Estimated by a model fitted to DFT

Q: What does ML-estimated r2SCAN+rVV10 give for P63mc GaN(10-10) on a Pnma Ca2SiO4(110) substrate?
A: The interface separation energy is 1 J/m^2.

Q: What does ML-estimated r2SCAN+rVV10 give for C2/m TiO(20-1) on a Fddd Sc2S3(001) substrate (remark: this method failed a lab check: work of separation)?
A: The interface separation energy is 1.17 J/m^2.

Task: estimate the ML-estimated r2SCAN+rVV10 result for P63/mmc La(0001) on a P63/mmc Hf(10-11) substrate.
Answer: interface separation energy 2.5 J/m^2

Q: What does ML-estimated r2SCAN+rVV10 give for P212121 Ag2GeO3(001) on a P-421m AgYTe2(001) substrate?
A: The interface separation energy is 1.62 J/m^2.